Neural-network predictions for real and hypothetical materials (not first-principles results):

ML-r2SCAN gives the Y3PtAl2 (101) surface (space group Pnma) an E_vac − E_F of 3.05 eV.
ML-r2SCAN with HSE06 band edges predicts that V3Rh on a SiGe(110) substrate (remark: this method failed a lab check) has a barrier height Φ_Bn of 0.70 eV.
ML-r2SCAN+rVV10 with HSE06 band edges predicts that a Se-on-Cd antisite defect in ordered CdSe0.75S0.25 (space group Pmn2_1) (remark: further charges may be stable) has a (1+/0) donor level above the valence band of 0.51 eV.
ML-r2SCAN gives Ni2(m-dobdc) (C8H2Ni2O6) a static dielectric constant κ of 4.10.